A fitted model's guesses for known or invented materials

We ran ML-r2SCAN+rVV10 on hexagonal ruthenium(10-10) grown on trigonal calcium metaantimonate (11-20) (remark: this method failed a lab check) and found that its interfacial work of separation is 2.56 J m⁻².
We ran ML-r2SCAN+rVV10 on 3C-Ag(100) grown on cubic scandium oxide (110) (remark: this method failed a lab check) and found that its interfacial work of separation is 0.86 J m⁻².
When orthorhombic V3B4(001) grown on cubic germanium(110), fit 2 is calculated with ML-r2SCAN+rVV10 (remark: this method failed a lab check), the interfacial work of separation is 3.35 J m⁻².
We ran ML-r2SCAN+rVV10 on tetragonal Nb5Se4(110) grown on cubic potassium chloride (110), fit 2 (remark: this method failed a lab check) and found that its interfacial work of separation is 0.39 J m⁻².
We ran ML-r2SCAN+rVV10 on Fm-3m LaBi(100) on P42/mnm TaO2(100) (remark: this method failed a lab check) and found that its interfacial work of separation is 1.01 J m⁻².
When monoclinic AsS2(100) grown on palmierite-type barium orthovanadate (01-12) is calculated with ML-r2SCAN+rVV10 (remark: this method failed a lab check), the interfacial work of separation is 0.51 J m⁻².
We ran ML-r2SCAN+rVV10 on cubic vanadium dihydride (111) grown on orthorhombic YCuS2(100) (remark: this method failed a lab check) and found that its interfacial work of separation is 0.70 J m⁻².
When Fm-3m K2O(111) on Fm-3m LaP(100) is calculated with ML-r2SCAN+rVV10 (remark: this method failed a lab check), the interfacial work of separation is 0.38 J m⁻².
We ran ML-r2SCAN+rVV10 on hexagonal YCu5(10-10) grown on cubic magnesium selenide (100), fit 2 (remark: this method failed a lab check) and found that its interfacial work of separation is 1.13 J m⁻².
When anti-ThCr2Si2-type Gd2BiO2(103) grown on tetragonal Ca4As2O(001) is calculated with ML-r2SCAN+rVV10 (remark: this method failed a lab check), the interfacial work of separation is 0.99 J m⁻².
When trigonal tin disulfide (0001) grown on monoclinic zinc metavanadate (001) is calculated with ML-r2SCAN+rVV10 (remark: this method failed a lab check), the interfacial work of separation is 0.32 J m⁻².
When cubic titanium nitride (100) grown on CuGa(11-2) [C2/m] is calculated with ML-r2SCAN+rVV10 (remark: this method failed a lab check), the interfacial work of separation is 1.38 J m⁻².
We ran ML-r2SCAN+rVV10 on Pnma BaSi2O5(100) on Fm-3m SrO(100) (remark: this method failed a lab check) and found that its interfacial work of separation is 0.57 J m⁻².
We ran ML-r2SCAN+rVV10 on tetragonal AlInAs2(100) [zincblende (110)] grown on monoclinic AlGa3N4(010) [wurtzite (11-20)] (remark: this method failed a lab check) and found that its interfacial work of separation is 1.31 J m⁻².
We ran ML-r2SCAN+rVV10 on Pm-3n Mo3Si(100) on Im-3m Ir3Ge7(100) (remark: this method failed a lab check) and found that its interfacial work of separation is 3.48 J m⁻².
When cubic CoGa(110) grown on cubic germanium(111) is calculated with ML-r2SCAN+rVV10 (remark: this method failed a lab check), the interfacial work of separation is 2.22 J m⁻².
We ran ML-r2SCAN+rVV10 on Fm-3m CrN(100) on P63/mmc AgAlO2(10-10) (remark: this method failed a lab check) and found that its interfacial work of separation is 1.13 J m⁻².
When antifluorite potassium telluride (111) grown on rhombohedral Al6Ge5(11-20) is calculated with ML-r2SCAN+rVV10 (remark: this method failed a lab check), the interfacial work of separation is 0.43 J m⁻².
We ran ML-r2SCAN+rVV10 on F-43m NbRuSb(110) on Fm-3m PbSe(100) (remark: this method failed a lab check) and found that its interfacial work of separation is 1.54 J m⁻².
When L12 TmIn3(100) grown on hexagonal indium nitride (11-20) is calculated with ML-r2SCAN+rVV10 (remark: this method failed a lab check), the interfacial work of separation is 2.32 J m⁻².
We ran ML-r2SCAN+rVV10 on hexagonal close-packed osmium(0001) grown on monoclinic Sr2Ru3O10(10-1) (remark: this method failed a lab check) and found that its interfacial work of separation is 2.92 J m⁻².
We ran ML-r2SCAN+rVV10 on P6/mmm HfB2(0001) on Fm-3m Rb2Te(111) (remark: this method failed a lab check) and found that its interfacial work of separation is 0.62 J m⁻².
When I-4 Ni3P(110) on Pna21 ZnGeN2(010) is calculated with ML-r2SCAN+rVV10 (remark: this method failed a lab check), the interfacial work of separation is 2.04 J m⁻².
We ran ML-r2SCAN+rVV10 on silicon carbide (110) [F-43m] grown on cubic gallium arsenide (110) (remark: this method failed a lab check) and found that its interfacial work of separation is 1.93 J m⁻².
We ran ML-r2SCAN+rVV10 on I-42d MgGeP2(001) on P63/mmc Nb2AlC(0001) (remark: this method failed a lab check) and found that its interfacial work of separation is 3.72 J m⁻².
We ran ML-r2SCAN+rVV10 on cubic lanthanum nitride (100) grown on tetragonal lithium hydroxide (001) (remark: this method failed a lab check) and found that its interfacial work of separation is 0.56 J m⁻².
We ran ML-r2SCAN+rVV10 on fcc copper(110) grown on cubic yttrium dihydride (111) (remark: this method failed a lab check) and found that its interfacial work of separation is 2.12 J m⁻².
When tantalum nitride (10-10) [P-62m] grown on cubic Co2MnGa(100) is calculated with ML-r2SCAN+rVV10 (remark: this method failed a lab check), the interfacial work of separation is 4.85 J m⁻².
When C15 PrPt2(100) grown on trigonal tellurium(10-10) is calculated with ML-r2SCAN+rVV10 (remark: this method failed a lab check), the interfacial work of separation is 2.32 J m⁻².
We ran ML-r2SCAN+rVV10 on rhombohedral zinc metatitanate (0001) grown on hexagonal beryllium oxide (10-10) (remark: this method failed a lab check) and found that its interfacial work of separation is 1.10 J m⁻².
We ran ML-r2SCAN+rVV10 on tetragonal tin(101) grown on anti-K2NiF4-type Ca4P2O(001), fit 2 (remark: this method failed a lab check) and found that its interfacial work of separation is 0.84 J m⁻².
When t-HfO2(100) grown on face-centered cubic palladium(100), fit 4 is calculated with ML-r2SCAN+rVV10 (remark: this method failed a lab check), the interfacial work of separation is 1.80 J m⁻².